Machine-learning estimates, not calculations

{"formula": "h-BN", "sg": "P63/mmc", "case": "B on N's site next to Zn on B's site", "xc": "ML-predicted hybrid DFT (HSE06)", "remark": "shallow levels aren't counted", "(3+/2+) thermodynamic transition level above the valence band edge [eV]": 0.52}
{"formula": "beta-Ga2O3", "sg": "C2/m", "case": "vacancy of O next to interstitial Cr", "xc": "estimated hybrid DFT (HSE06)", "remark": "shallow levels aren't counted", "(5+/4+) thermodynamic transition level above the valence band edge [eV]": 0.84}